# Neural-network predictions for real and hypothetical materials (not calculations)

Sr2Nb3Si4 (P2_1/c) / ML-r2SCAN / T_vis of a 10 nm film: 27.2 %
TaTi4Ir2Rh (Aem2) / ML-r2SCAN / T_vis of a 10 nm film: 14.0 %
YHf2Sc3Cu5Ru2 (Pbcm) / ML-r2SCAN / T_vis of a 10 nm film: 25.5 %
Hf2Nb3V3Ni4N12 (Amm2) / ML-r2SCAN / T_vis of a 10 nm film: 30.3 %